Machine-learning estimates for real and hypothetical materials (not first-principles results)

According to ML-HSE06 hybrid DFT, a K vacancy defect in TiBaK2S5 (P21) (remark: further charges may be stable) has a charge-state transition level (0/1−) referenced to the VBM of 0.42 eV.
At the ML-r2SCAN meta-GGA level, NbNi4P16 (C2/c) shows an average linear thermal expansion coefficient at 300 K of 8.1 ×10⁻⁶ K⁻¹.
At the ML-r²SCAN with HSE06 band edges level, a Mg vacancy defect in TiMgO3 (R3c) (in the growth that favours it most) (remark: further charges may be stable) shows a defect formation energy with EF halfway between the VBM and CBM of 1.74 eV.
According to an ML model of a dielectric-dependent hybrid + spin-orbit coupling, the junction between LaAl0.75Sc0.25O3 and NaTa0.5Sb0.5O3 (substrate: Ba0.5Sr0.5TiO3(001)) (remark: this method failed a lab check) has a valence band offset (first layer relative to the second layer) of 0.44 eV.
At the ML-r2SCAN meta-GGA level, Ca2ZnIn3 (Cm) shows a bulk modulus K of 46.3 GPa.
At the ML-r²SCAN+rVV10 with HSE06 band edges level, Ag (111) on top of AlTaO4 (010) (remark: this method failed a lab check) shows an n-SBH of 1.51 eV.
At the ML-r²SCAN+rVV10 with HSE06 band edges level, a Sb-on-S antisite defect in SbAsS3 (Cmc21) (remark: further charges may be stable) shows a charge-state transition level (1+/0) referenced to the VBM of 0.48 eV.
At the ML-HSE06 hybrid DFT level, K6Bi2O (C2/c) shows a predicted electronic band gap of 0.66 eV.
At the ML model of a dielectric-dependent hybrid + spin-orbit coupling level, Sr0.5Pb0.5TiO3/KNbO3 on Ba0.5Pb0.5SnO3(001) (remark: this method failed a lab check) shows a conduction band offset (second layer relative to the first layer) of -0.46 eV.
According to ML-r2SCAN meta-GGA, KF6Br (C2/m) has a hole effective mass mh* of 6.1 m_e.
At the ML-r2SCAN meta-GGA level, the a-SiO2/a-HfO2 interface with Ba–Sm oxide interlayer (cation ratio 75:25) (remark: a learned potential made the glass; this method failed a lab check; the HfO2 is largely crystalline) shows a threshold voltage shift of -1.187 V.
At the ML-r2SCAN meta-GGA level, Ba6KCs2AsSe2O16 (P2) shows a hole effective mass mh* of 7.5 m_e.
According to ML-r2SCAN meta-GGA, a (10-2)-oriented Th2CrMnS6 surface (P21/c) has a surface formation energy of 0.77 J/m2.
At the ML-r2SCAN meta-GGA level, C2H3CuN4 (P21/c) shows a directionally averaged lattice thermal conductivity κl at 300 K for a monoisotopic composition (Peierls–Boltzmann equation, r2SCAN) of 1.43 W m-1 K-1.
According to ML-HSE06 + spin-orbit coupling, the junction between Cd0.0625Mg0.9375S0.5625Se0.125Te0.3125 and GaAs0.5Sb0.5 (substrate: InP(001)) (remark: this method failed a lab check) has a conduction band offset (second layer relative to the first layer) of -0.55 eV.
According to ML-r2SCAN meta-GGA, HfBaSi3O9 (P-6c2) has a bulk modulus K of 110 GPa.